Estimates from a network trained on simulations (not simulated directly).

Ge1 Se2 Sr1 in Pmc2<sub>1</sub>, #26
functional: ML-DFT-HSE06
optical permittivity ε<sub>opt</sub>: 9

Al1 Fe1 Nd1 Ni1 in P-3, #147
functional: ML-DFT-r2SCAN
intraband plasma frequency: 2.7 eV

Ba2 Pb1 Ra1 Te4 in Cmmm, #65, at 300 K
functional: ML-DFT-r2SCAN
phonon thermal conductivity of the isotopically pure crystal: 1.3 W/m-K

Sr2Zr4MnPbO12 in P-1
functional: ML-r2SCAN+U+rVV10 and HSE06
optical permittivity ε<sub>opt</sub>: 4.4